Estimates for ideal, clean interfaces

At the ML-estimated r2SCAN+rVV10 level, an ε-Ni3N(0001)/tetragonal molybdenum disilicide (110) junction shows an ideal work of separation (W_sep) of 4.78 J/m².

At the ML-estimated r2SCAN+rVV10 level, C2/m CoGe(100) on C2/m TaTe2(20-1) shows an ideal work of separation (W_sep) of 0.92 J/m².

At the ML-estimated r2SCAN+rVV10 level, a tetragonal tantalum phosphide (001)/cubic gallium arsenide (110) junction (remark: this method failed a lab check: work of separation) shows an ideal work of separation (W_sep) of 2.99 J/m².

At the ML-estimated r2SCAN+rVV10 level, a 3C-Ag(110)/cubic carbon(110) junction (remark: this method failed a lab check: work of separation) shows an ideal work of separation (W_sep) of 1.61 J/m².